Estimates, from a fitted model

Columns: ML-estimated fundamental gap [eV]; ML-estimated atomic volume [Å³ per atom]; ML-estimated heat of formation [eV/atom]
Rb4PbCl6, 4.3, 33.9, -1.9
SmTlWSe2S2, 1.2, 25.2, -1.1
SiO1.218S0.812H0.06, 5.7, 18.55, -2.2
La2Mg0.8Zn0.2HfO6, 5.3, 12.97, -3.6
Mg3Te2Se, 3.4, 30.3, -1.2
Gd4Lu2O9, 5.3, 15.15, -3.8
I0.7Cl0.3 (Cmce), 1.5, 39.7, -0.19
Sb0.038In0.002Te0.06Pb0.98Se0.98, 0.24, 29.0, -0.47